{"compound": "CdAg2BF7", "space_group": "Cccm", "method": "ML-r2SCAN+rVV10", "mean electron mass [m_e]": 0.6}